Surrogate-model predictions

Task: estimate the estimated r2SCAN+rVV10 result for a film of tetragonal TiSb2(101) on AlB2-type ThNi2(10-10).
Answer: work of separation 3.2 J/m2